ML estimates for real and hypothetical materials (not calculations).

Ge7Se10 in R32, No. 155, vacancy on the selenium sublattice (V_Se)
functional: ML-DD-RSH-CAM
remark: further charges may be stable
transition level ε(-/0) measured from the VBM: 1.5 eV

Sr2P2TeO9 in P-1, No. 2, nitrogen atom occupying an oxygen lattice site (N_O)
functional: ML-r²SCAN with HSE06 band edges
remark: further charges may be stable
transition level ε(-/0) measured from the VBM: 1.6 eV

AuGaS2 in Cc, No. 9, tin atom occupying a gallium lattice site (Sn_Ga)
functional: ML-r²SCAN with HSE06 band edges
remark: further charges may be stable
transition level ε(-/0) measured from the VBM: 1.4 eV

pirquitasite (silver zinc tin sulfide) in I-4, No. 82, gallium atom occupying a tin lattice site (Ga_Sn)
functional: ML-HSE06
remark: further charges may be stable
transition level ε(-/0) measured from the VBM: 0.1 eV

Ag2CdMoS4 in I-42m, No. 121, vacancy on the silver sublattice (V_Ag)
functional: ML-r²SCAN with HSE06 band edges
remark: further charges may be stable
transition level ε(-/0) measured from the VBM: 0.1 eV

Ta2Pd3Se8 in Pbam, No. 55, tungsten atom occupying a tantalum lattice site (W_Ta)
functional: ML-HSE06
remark: further charges may be stable
transition level ε(-/0) measured from the VBM: 1.3 eV

orthorhombic indium vanadate, nitrogen atom occupying an oxygen lattice site (N_O)
functional: ML-r²SCAN with HSE06 band edges
remark: further charges may be stable
transition level ε(-/0) measured from the VBM: 2.4 eV

La7Be3Cr3N15 in P1, No. 1, vacancy on the lanthanum sublattice (V_La)
functional: ML-r²SCAN with HSE06 band edges
remark: further charges may be stable
transition level ε(-/0) measured from the VBM: 0.7 eV

KBaScPoO6 in P4/nmm, No. 129, magnesium atom occupying a potassium lattice site (Mg_K)
functional: ML-r²SCAN with HSE06 band edges
remark: further charges may be stable
transition level ε(-/0) measured from the VBM: 2.2 eV

CrF3 (chromium trifluoride) in R-3c, No. 167, fluorine interstitial (F_i)
functional: ML-HSE06
remark: further charges may be stable
transition level ε(-/0) measured from the VBM: 2.4 eV

RbSi (rubidium silicide) in P-43n, No. 218, rubidium interstitial (Rb_i)
functional: ML-HSE06
remark: further charges may be stable
transition level ε(-/0) measured from the VBM: 2.0 eV

NaAlTe2 in P63/mmc, Na vacancy
functional: ML-r²SCAN with HSE06 band edges
remark: further charges may be stable
transition level ε(-/0) measured from the VBM: 0.1 eV